Estimates, from a fitted model

Columns: ML-estimated c-axis lattice constant [Å]; ML-estimated thermal conductivity [W/(m K)]
HfAu$_{1.1}$Al$_{0.9}$ (space group P$\bar{6}$2m) | 5.2 10
EuC2Ge2 (space group I4/mmm) | 10.9 10
Cu1 Mn1 S6 Te1 (space group P312) | 9.4 1.7
Al2 Ni1 (space group I4$_{1}$/amd) | 7.0 70
Ce$_{0.46}$Ho$_{0.54}$ (space group R$\bar{3}$m) | 18.8 9
Ba2 F9 Li1 Mg2 (space group R$\bar{3}$m) | 17.1 1.9
O8 Rh1 Ta4 (space group P6$_{3}$/mmc) | 10.2 3.5
Ba1 O1 Sb1 Sm1 (space group P4/nmm) | 14.8 1.8
Hg1 Na6 Sb1 (space group P6$_{3}$/mmc) | 12.9 13
TiBiIO3 (space group P4/nmm) | 11.2 1.3
Ba3Al2TeO9 (space group P63/mmc) | 14.0 2.5
Rh$_{1.22}$Te$_{1.75}$S$_{0.25}$ (space group P$\bar{3}$m1) | 9.0 10
CrO6WYb (space group P-31c) | 8.3 3.9
Nd0.49Y0.51 (space group R-3m) | 18.1 11
Mn2 O14 Sb3 Tb3 (space group R$\bar{3}$m) | 12.0 3.3
Au1 P3 Si2 (space group I$\bar{4}$m2) | 11.0 4.7
B8 Ce9 Fe2 Ru18 (space group P4/mbm) | 5.4 4.8
Mn$_{2}$Al$_{0.34}$Sn$_{0.66}$C (space group P6$_{3}$/mmc) | 12.4 7.0
Fe3 Zr1 (space group R$\bar{3}$m) | 12.6 15
As2 K1 Nd1 Zn1 (space group P$\bar{3}$m1) | 10.2 1.9
Cr1 O8 Pb1 S2 (space group P4$_{3}$2$_{1}$2) | 14.6 1.9
Ge1 Mo1 O3 (space group R$\bar{3}$) | 16.9 7.4
B4 Nb1 (space group P4/mcc) | 8.0 69
Ga2 Hf6 Pt1 (space group P$\bar{6}$2m) | 3.50 12
H1 Si1 Ti1 (space group P$\bar{6}$2m) | 3.97 15
Mn1 Sb1 Si1 (space group P4/nmm) | 6.3 11
Ag2 Pt2 Sm1 (space group I4/mmm) | 7.7 42
Cs1 F6 Mn1 (space group P$\bar{4}$c2) | 8.3 1.2
Sn$_{0.07}$Sb$_{0.93}$ (space group P6$_{3}$/mmc) | 13.0 10
Gd1 Ge1 Nb1 (space group P4/nmm) | 9.2 10
Er41 Mg13 (space group P6$_{3}$/mcm) | 7.1 9
C1 F6 Ta1 (space group R$\bar{3}$) | 12.8 1.7